Estimated by a model fitted to DFT

- cassiterite (SnO2), Ag replacing Sn adjacent to Ta replacing Sn: estimated HSE06 (remark: shallow levels aren't counted) (-/2-) defect level above the top of the valence band 1.58 eV
- orthorhombic HfO2 [Pca2_1], Al replacing Hf adjacent to Li replacing Hf: ML-estimated HSE06 complex binding energy for (Al_Hf–Li_Hf)⁴⁻ from Al_Hf⁻ + Li_Hf³⁻ (positive means attraction) -0.11 eV